Approximate values from a learned model for possibly hypothetical materials:

With ML-r²SCAN, we obtain for tetragonal Ca4LaAu5 (P4/mmm) a ⟨ε_2^inter⟩ (800–2500 nm) of 20.

Calculations on orthorhombic BaZnMgF6 (C222) with ML-r2SCAN+U yield a maximum phonon frequency of 540 cm^-1.